Rough figures, taken from calculations and perturbed at random

approximate HSE06 run on quartz-type GeO2, P_Ge-P_Ge complex (remark: the host may rearrange around P_Ge–P_Ge(0)) finished: ε(+2/0) referenced to the valence band edge = 4.04 eV
approximate HSE06 run on θ-Al2O3, complex of a vacancy left by a missing Al atom and the Mg_Al substitutional defect at nearest-neighbour separation (remark: Mg_Al–v_Al(-3) may not be converged; Mg_Al–v_Al(-4) may not be converged; Mg_Al–v_Al can rearrange into a lower defect) finished: ε(-3/-4) referenced to the valence band edge = 2.59 eV